At the ML-r2SCAN+U level, Ni1 O6 Te1 Zr1 (P42nm) shows a bulk modulus of 184 GPa.